Learned estimates of DFT results for materials that may not exist (not simulated directly).

With ML-r2SCAN, we obtain for Cu2CaLi3 (C2/m, #12) an estimated Eg of 0.0 eV.
Calculations on Th2CBr2 (R-3m, #166) with ML-r2SCAN+rVV10 yield an estimated Eg of 0.0 eV.